Calculated results with some random noise added

With approximate HSE06 hybrid DFT, we obtain for C on Si's site next to Sn on Si's site in α-quartz SiO2 in P3221 (remark: the host may rearrange around C_Si–Sn_Si(-1); the host may rearrange around C_Si–Sn_Si(-2)) a transition level above valence band (-1/-2) of 5.45 eV.

With approximate r2SCAN meta-GGA, we obtain for Heᵢ diffusion in bixbyite scandium(III) oxide in Ia3̄ (charge state 0) a migration barrier (in all three dimensions) of 0.96 eV.

With approximate HSE06 hybrid DFT, we obtain for the zinc–lanthanum complex (Zn_Al–La_Al) in sapphire (aluminium oxide) (remark: La_Al–Zn_Al(+3) may not be converged; the host may rearrange around La_Al–Zn_Al(+2); the host may rearrange around La_Al–Zn_Al(+3)) a transition level above valence band (+3/+2) of 0.12 eV.

With approximate HSE06 hybrid DFT, we obtain for Zn on Al's site next to interstitial H in wurtzite AlN in P63mc a binding energy (positive if they attract) (between neutral defects) of 3.93 eV.

With approximate HSE06 hybrid DFT, we obtain for Sc on Zr's site next to a vacancy of O in monoclinic ZrO2 in P21/c a binding energy (positive if they attract) (Fermi level at the conduction band's bottom) of -0.39 eV.

Calculations on the zirconium–niobium complex (Zr_Hf–Nb_Hf) in monoclinic hafnium dioxide in P2₁/c with approximate HSE06 hybrid DFT yield a binding energy (positive if they attract) (Nb_Hf(+1) + Zr_Hf(0) → Nb_Hf–Zr_Hf(+1)) of 0.03 eV.

With approximate HSE06 hybrid DFT, we obtain for the tin–silicon complex (Sn_Ga–Si_As) in zinc blende gallium monoarsenide a binding energy (positive if they attract) (between neutral defects) of 1.27 eV.

Calculations on the vacancy–selenium complex (Vac_Mo–Se_S) in 2H-molybdenum(IV) sulfide in P6₃/mmc with approximate HSE06 hybrid DFT yield a binding energy (positive if they attract) (between neutral defects) of 0.23 eV.

Calculations on N on O's site next to Si on La's site in hexagonal La2O3 in P-3m1 with approximate HSE06 hybrid DFT yield a transition level above valence band (0/-2) of 5 eV.

With approximate HSE06 hybrid DFT, we obtain for the magnesium–carbon complex (Mg_Si–C_Si) in 4H-carborundum in P6₃mc a transition level above valence band (+1/0) of 0.45 eV.

With approximate HSE06 hybrid DFT, we obtain for the carbon–boron complex (C_N–B_Si) in sinoite (disilicon dinitride oxide) (remark: B_Si–C_N can rearrange into a lower defect) a transition level above valence band (-1/-2) of 4.14 eV.

Calculations on the zirconium–iron complex (Zr_Ga–Fe_Ga) in monoclinic gallia with approximate HSE06 hybrid DFT yield a binding energy (positive if they attract) (Fermi level at the conduction band's bottom) of 0.93 eV.

Calculations on the carbon–tin complex (Cᵢ–Sn_Si) in diamond cubic elemental silicon with approximate HSE06 hybrid DFT yield a transition level above valence band (0/-1) of 1.05 eV.

With approximate HSE06 hybrid DFT, we obtain for the vacancy–nitrogen complex (Vac_O–N_O) in quartz-type germanium oxide (remark: N_O–v_O(+2) has rearranged away from the named sites; a lower state of N_O–v_O(+2) may be missing; N_O–v_O(+1) has rearranged away from the named sites) a transition level above valence band (+2/+1) of 1.11 eV.

Calculations on Mg on Ga's site next to Te on P's site in zinc-blende GaP in F-43m with approximate HSE06 hybrid DFT yield a binding energy (positive if they attract) (between neutral defects) of 2.77 eV.

Calculations on the carbon–tin complex (Cᵢ–Sn_C) in diamond (carbon) with approximate HSE06 hybrid DFT (remark: Sn_C–C_i(0) may not be converged) yield a binding energy (positive if they attract) (Fermi level at mid-gap) of 2.24 eV.

With approximate HSE06 hybrid DFT, we obtain for the vacancy–magnesium complex (Vac_B–Mg_B) in h-boron nitride (remark: Mg_B–v_B(+1) can rearrange into a lower defect; Mg_B–v_B can rearrange into a lower defect; v_B can rearrange into a lower defect) a binding energy (positive if they attract) (Mg_B(+1) + v_B(0) → Mg_B–v_B(+1)) of 3.51 eV.

With approximate HSE06 hybrid DFT, we obtain for the lithium–aluminum complex (Li_Zn–Al_Zn) in indium gallium zinc oxide in P2/m (an ordered alloy) a binding energy (positive if they attract) (Al_Zn(+1) + Li_Zn(0) → Al_Zn–Li_Zn(+1)) of 0.33 eV.

With approximate HSE06 hybrid DFT, we obtain for Bᵢ diffusion in zinc blende gallium(III) antimonide in F4̄3m (charge state +1) a migration barrier (in all three dimensions) of 1.03 eV.

Calculations on Siᵢ diffusion in fluorite-type calcium difluoride in Fm3̄m (charge state +4) with approximate r2SCAN meta-GGA (remark: 8 of the search's elastic bands or relaxations gave no result, which could hide a lower path; r2SCAN's barrier changed by -0.53 eV from the smaller supercell to the larger, so it may not be converged in the cell's size; Not every hop of the path was converged in the final supercell; The lowest form's or the saddle's largest moves, in the smaller cell and then in HSE06, add up to over 0.8 Å, so HSE06's value is less sure) yield a migration barrier (in all three dimensions) of 1.67 eV.

Calculations on the yttrium–niobium complex (Y_Ti–Nb_Ti) in anatase (titanium(IV) oxide) with approximate HSE06 hybrid DFT (remark: the host may rearrange around Nb_Ti–Y_Ti(+2); the host may rearrange around Y_Ti(+1)) yield a binding energy (positive if they attract) (Nb_Ti(+1) + Y_Ti(+1) → Nb_Ti–Y_Ti(+2)) of -0.14 eV.

Calculations on the silicon–carbon complex (Si_In–C_As) in CuAu-I ordered InGaAs₂ (an ordered alloy) with approximate HSE06 hybrid DFT (remark: C_As–Si_In(0) can rearrange into a lower defect) yield a binding energy (positive if they attract) (C_As(-1) + Si_In(+1) → C_As–Si_In(0)) of 0.45 eV.

Calculations on Mo on In's site next to N on O's site in bixbyite In2O3 in Ia-3 with approximate HSE06 hybrid DFT (remark: the host may rearrange around Mo_In–N_O(+7); Mo_In–N_O(+7) may not be converged) yield a binding energy (positive if they attract) (Mo_In(+3) + N_O(+4) → Mo_In–N_O(+7)) of -3.5 eV.

With approximate HSE06 hybrid DFT, we obtain for the silicon–lithium complex (Si_Zn–Li_Zn) in zincite (zinc monoxide) (remark: Li_Zn probably holds its hole too weakly here) a binding energy (positive if they attract) (Li_Zn(-1) + Si_Zn(+2) → Li_Zn–Si_Zn(+1)) of 1.09 eV.

Calculations on diffusion of the W_Pt-Vac_Pt complex in fcc platinum in Fm3̄m with approximate r2SCAN meta-GGA yield a migration barrier (in all three dimensions) of 2.82 eV.

Calculations on diffusion of the B_Si-Vac_Si complex in C54 titanium disilicide in Fddd with approximate r2SCAN meta-GGA yield a migration barrier (along [1 1 0]) of 0.62 eV.

Calculations on the titanium–aluminum complex (Ti_Hf–Al_Zr) in hafnium zirconate in Pc (an ordered alloy) with approximate HSE06 hybrid DFT yield a transition level above valence band (-1/-2) of 3.71 eV.